Machine-learning estimates, not calculations

{"compound": "Pnnm CuSe2(010) on Fm-3m TaC(100)", "method": "ML-predicted r²SCAN+rVV10", "ideal work of separation [J/m2]": 1.14}
{"compound": "In(101) on top of La₂SiO₅(100)", "method": "ML-predicted r²SCAN+rVV10", "remark": "this method failed a lab check: a work of adhesion's change between two substrates", "ideal work of separation [J/m2]": 0.73}
{"compound": "ZrGe₂(010) on Nb₅N₆(10-10)", "method": "ML-predicted r²SCAN+rVV10", "ideal work of separation [J/m2]": 3.98}
{"compound": "LiPd(10-11) on NbRh₃(100)", "method": "ML-predicted r²SCAN+rVV10", "ideal work of separation [J/m2]": 3.38}
{"compound": "Ge₃N₄(10-10) on NaHF₂(01-12)", "method": "ML-predicted r²SCAN+rVV10", "ideal work of separation [J/m2]": 0.97}
{"compound": "Im-3m Na(111) on P63/mmc Mg(0001)", "method": "ML-predicted r²SCAN+rVV10", "ideal work of separation [J/m2]": 0.69}
{"compound": "I4/mcm TiSb2(101) on Im-3m Mo(100)", "method": "ML-predicted r²SCAN+rVV10", "ideal work of separation [J/m2]": 3.59}
{"compound": "CuS(0001) on K(100)", "method": "ML-predicted r²SCAN+rVV10", "ideal work of separation [J/m2]": 1.53}